Estimated by a model fitted to DFT

At the ML-predicted HSE06 level, Ni on Al's site next to Zn on Al's site in alpha-Al2O3 [R-3c] (remark: shallow levels aren't counted) shows a (2+/+) level relative to the valence band maximum of 0.21 eV.
According to ML-predicted HSE06, the (Si_In–H_i) defect complex in bixbyite In2O3 [Ia-3] has a pairing energy (positive = bound) for Si_In^+ + H_i^+ ⇌ (Si_In–H_i)^2+ of 0.3 eV.
At the ML-predicted HSE06 level, the (C_Se–Nb_W) defect complex in 2H-WSe2 [P63/mmc] (remark: shallow levels aren't counted) shows a (-/2-) level's depth below the conduction band minimum of 0.36 eV.
According to estimated r²SCAN, migration of the Zn interstitial in β-Si3N4 (doubly positive) has a migration barrier of 0.03 eV.
According to ML-HSE06, In on Hf's site next to O on Hf's site in monoclinic HfO2 [P21/c] has a pairing energy (positive = bound) for In_Hf^- + O_Hf^2- ⇌ (In_Hf–O_Hf)^3- of 0.02 eV.
According to ML-HSE06, the (Ti_In–V_In) defect complex in zinc blende InP [F-43m] (remark: shallow levels aren't counted) has a (+/0) level relative to the valence band maximum of 0.24 eV.
At the surrogate HSE06 level, the (Be_Si–N_Si) defect complex in 4H-SiC (remark: shallow levels aren't counted) shows a (+/0) level relative to the valence band maximum of 0.02 eV.
According to surrogate HSE06, the (Mn_Si–N_O) defect complex in Si2N2O [Cmc21] (remark: shallow levels aren't counted) has a (2-/3-) level relative to the valence band maximum of 4.94 eV.
At the ML-estimated HSE06 level, the (N_O–Sr_In) defect complex in InGaZnO4 [P2/m] (an ordered alloy) (remark: shallow levels aren't counted) shows a (-/2-) level relative to the valence band maximum of 2.71 eV.
According to ML-HSE06, the (As_N–H_i) defect complex in w-AlN (remark: shallow levels aren't counted) has a (3+/2+) level relative to the valence band maximum of 0.26 eV.
At the surrogate HSE06 level, Be on Hf's site next to Sc on Hf's site in HfSiO4 [I41/amd] (remark: shallow levels aren't counted) shows a (2-/3-) level relative to the valence band maximum of 1.85 eV.
According to ML-estimated HSE06, Hf on Mg's site next to P on Mg's site in MgO [Fm-3m] has a pairing energy (positive = bound) for Hf_Mg^+ + P_Mg^- ⇌ (Hf_Mg–P_Mg)^0 of 1.85 eV.
At the surrogate HSE06 level, interstitial Cr next to interstitial Ga in beta-Ga2O3 [C2/m] (remark: shallow levels aren't counted) shows a (5+/4+) level relative to the valence band maximum of 2.21 eV.
According to ML-estimated HSE06, the (Br_O–Cl_O) defect complex in rutile SnO2 has a pairing energy (positive = bound) for neutral defects of -0.11 eV.
At the ML-estimated HSE06 level, the (Be_Zr–In_Zr) defect complex in ordered Hf0.5Zr0.5O2 [Pc] (an ordered alloy) shows a pairing energy (positive = bound) for Be_Zr^0 + In_Zr^- ⇌ (Be_Zr–In_Zr)^- of 0.9 eV.
At the ML-predicted HSE06 level, the (As_O–Zn_Si) defect complex in quartz (SiO2) [P3221] shows a pairing energy (positive = bound) for As_O^0 + Zn_Si^2- ⇌ (As_O–Zn_Si)^2- of 0.92 eV.
According to surrogate HSE06, the (Te_As–Zr_B) defect complex in cubic BAs [F-43m] has a pairing energy (positive = bound) for Te_As^+ + Zr_B^+ + 2 e⁻ ⇌ (Te_As–Zr_B)^0 of -0.1 eV.
At the estimated HSE06 level, O on Si's site next to interstitial Li in zinc-blende SiGe [F-43m] (an ordered alloy) (remark: shallow levels aren't counted) shows a (+/0) level relative to the valence band maximum of 0.58 eV.
According to ML-estimated HSE06, In on Zn's site next to interstitial Be in wurtzite ZnO [P63mc] has a pairing energy (positive = bound) for Fermi energy at the conduction band edge of -0.57 eV.
At the estimated HSE06 level, the (Y_Ti–Na_i) defect complex in anatase (TiO2) shows a pairing energy (positive = bound) for Fermi level at the host's own trapped hole's level of 0.02 eV.
At the ML-HSE06 level, the (Li_i–Na_i) defect complex in α-GaN shows a pairing energy (positive = bound) for Fermi energy at the valence band edge of -0.29 eV.
At the surrogate HSE06 level, the (Te_S–Ti_Mo) defect complex in 2H-MoS2 [P63/mmc] shows a pairing energy (positive = bound) for Te_S^0 + Ti_Mo^2- ⇌ (Te_S–Ti_Mo)^2- of 0.13 eV.
According to estimated HSE06, the (Co_i–Ni_i) defect complex in diamond cubic Si has a pairing energy (positive = bound) for neutral defects of 0.18 eV.
At the ML-estimated r²SCAN level, migration of the Co interstitial in tetragonal ZrO2 (triply positive) shows a migration barrier of 2.63 eV.
According to ML-predicted HSE06, Br replacing N next to vanadium at an interstitial site in BN [F-43m] has a pairing energy (positive = bound) for Br_N^+ + vanadium_i^0 ⇌ (Br_N–vanadium_i)^+ of 2.4 eV.